Estimated by a model fitted to DFT

surrogate r²SCAN+rVV10 predicts that I-4 ZnIn2Te4(100) on Fm-3m LiF(100) has a W_sep of 0.13 J/m². surrogate r²SCAN+rVV10 gives a KLaTe₂(10-14)/silver thiophosphate (100) junction a W_sep of 0.59 J/m². surrogate r²SCAN+rVV10 predicts that a hexagonal boron nitride (0001)/strontium titanate (110) junction has a W_sep of 0.32 J/m². surrogate r²SCAN+rVV10 gives the dititanium nitride (110)–cerium(111) interface (remark: this method has passed no lab check, and failed one on pairs that react) a W_sep of 2.89 J/m². surrogate r²SCAN+rVV10 gives a titanium disilicide (010) (Cmcm)/palladium diarsenide (110) junction a W_sep of 2.35 J/m². surrogate r²SCAN+rVV10 gives the tantalum disilicide (0001)–osmium(0001) interface (remark: this method has passed no lab check, and failed one on pairs that react) a W_sep of 4.79 J/m². surrogate r²SCAN+rVV10 gives a lithium zinc nitride (110)/calcium chloride (010) junction a W_sep of 0.48 J/m². surrogate r²SCAN+rVV10 gives a boron arsenide (111)A/calcium hydride (001) junction a W_sep of 2.09 J/m². surrogate r²SCAN+rVV10 gives a HoTl(111)/vanadium diboride (10-11) junction a W_sep of 2.47 J/m². surrogate r²SCAN+rVV10 gives P4/mmm MnAl(001) on P213 CoSi(100) a W_sep of 3.9 J/m². surrogate r²SCAN+rVV10 predicts that P4/mmm TiAl(110) on I4/mmm Ba4Sb2O(001) (remark: this method failed a lab check: work of separation) has a W_sep of 0.85 J/m². surrogate r²SCAN+rVV10 gives a Ti₆O(0001)/NdZn(110) junction a W_sep of 2.95 J/m². surrogate r²SCAN+rVV10 gives a Ta₃AlC₂(0001)/tantalum carbide (100) junction a W_sep of 3.91 J/m². surrogate r²SCAN+rVV10 gives a pentatitanium trisilicide (10-10)/magnesium(10-11) junction a W_sep of 2.52 J/m². surrogate r²SCAN+rVV10 gives a chromium aluminum carbide (0001)/iridium trifluoride (10-14) junction (remark: this method failed a lab check: work of separation) a W_sep of 4.21 J/m². surrogate r²SCAN+rVV10 predicts that a copper germanide (100)/tantalum nitride (10-10) (P-62m) junction has a W_sep of 2.91 J/m².